# Output of a DFT surrogate for materials that may not exist (not calculations)

Formula, Functional, Remark, Work of interfacial separation [J m-2]
antifluorite Be2C (111) on β-ThCl4 (001), ML-r2SCAN+rVV10, this method failed a lab check, 0.32
R-3m Bi2Se3(0001) on Cm InGa3N4(010) [wurtzite (11-20)], ML-r2SCAN+rVV10, this method failed a lab check, 0.44
rhombohedral PdCoO2 (01-12) on monoclinic Al2O3 (100), ML-r2SCAN+rVV10, this method failed a lab check, 1.55
P3121 BeF2(10-10) on Pnnm RuAs2(010), ML-r2SCAN+rVV10, this method failed a lab check, 0.57
hexagonal KSnAs (10-10) on scheelite ZrGeO4 (112), ML-r2SCAN+rVV10, this method failed a lab check, 1.06
tetragonal Sn (100) on tetragonal ZrAl3 (001), ML-r2SCAN+rVV10, this method failed a lab check, 2.02
monoclinic Pt3Si (110) on monoclinic ZrSe3 (001), ML-r2SCAN+rVV10, this method failed a lab check, 1.00
P4/mmm MnAl(101) on Pca21 HfO2(100), ML-r2SCAN+rVV10, this method failed a lab check, 1.53